These calculated values have been blurred a little, so none is exact

crystal	space group	case	theory	remark	result
α-Al2O3	R-3c	C on O's site next to La on Al's site	approximate HSE06	-	complex binding energy (neutral defects, positive if bound) 0.98 eV
diamond cubic elemental silicon	-	C–As defect pair (C_{Si}–As_{Si})	approximate HSE06	-	complex binding energy ((As_{Si}-C_{Si})^{+} from As_{Si}^{+} + C_{Si}^{0}, positive if bound) -0.49 eV
wurtzite beryllia	-	Zr_{i} diffusion, +2 charge state	approximate HSE06	If the spin changes on the way, to 2 unpaired electrons, the barrier in r2SCAN could be as low as 1.98 eV	2D migration barrier in the (0 0 1) plane 2.17 eV
monoclinic hafnium dioxide	-	Li–Sn defect pair (Li_{i}–Sn_{Hf})	approximate HSE06	-	transition level (+/-) above E_v 4.22 eV
rutile (titania)	-	Nb–Ga defect pair (Nb_{Ti}–Ga_{Ti})	approximate HSE06	sensitive to the host's soft mode	complex binding energy ((Ga_{Ti}-Nb_{Ti})^{0} from Ga_{Ti}^{-} + Nb_{Ti}^{+}, positive if bound) -0.47 eV
rhombohedral lanthanum aluminum oxide	R-3c	H–vacancy defect pair (H_{i}–v_{Al})	approximate HSE06	the host may rearrange around v_Al–H_i(+1); the host may rearrange around v_Al–H_i(0)	donor level (+/0) above E_v 1.11 eV
zinc-blende indium(III) phosphide	-	C_{i} diffusion, +2 charge state	approximate HSE06	-	migration barrier in all three dimensions 1.31 eV
quartz-type germanium oxide	-	vacancy–Al defect pair (v_{O}–Al_{Ge})	approximate HSE06	a lower state of Al_Ge–v_O(+2) may be missing	complex binding energy (Fermi level at the host's own trapped hole's level, positive if bound) 0.08 eV